Values estimated by a neural network for possibly hypothetical materials (not simulated directly):

ML-HSE06 hybrid DFT predicts that copper(II) tantalate (P-1) has an electronic permittivity of 4.2.
ML-r2SCAN and r2SCAN+rVV10 predicts that LuBiCl6 (R3) has an electronic permittivity of 3.3.
ML-r2SCAN meta-GGA gives Ge3Zn7I16 (Pm) an electronic permittivity by r2SCAN of 4.9.
ML-HSE06 hybrid DFT predicts that CuIrF6 (P-1) has an electronic permittivity of 3.1.
ML-r2SCAN meta-GGA predicts that Na2PtC4N4 (Imma) has an electronic permittivity by r2SCAN of 2.7.
ML-r2SCAN meta-GGA predicts that KBa2TcO6 (Fm-3m) has an electronic permittivity by r2SCAN of 4.7.
ML-HSE06 hybrid DFT predicts that Cs2LiYB6Br24 (Fm-3) has an electronic permittivity of 3.0.
ML-HSE06 hybrid DFT predicts that Be2SbNO6F2 (P-1) has an electronic permittivity of 2.4.